Surrogate-model predictions

crystal  method  remark  work of separation (WoS) [J m-2]
Hf(0001) (P63/mmc) on a Ni3C(10-14) (R-3c) substrate  ML-estimated r2SCAN+rVV10  -  4.84
Pm-3n Mo3Ge(110) on P6/mmm YSi2(10-10)  ML-estimated r2SCAN+rVV10  -  4.78
Ni3P(110) (I-4) on a CrSb(0001) (P63/mmc) substrate  ML-estimated r2SCAN+rVV10  -  2.79
TiAlN2(001) (P4/mmm) [rock salt (100)] on a ZnAl2Te4(100) (I-4) substrate  ML-estimated r2SCAN+rVV10  this method failed a lab check: work of separation  0.67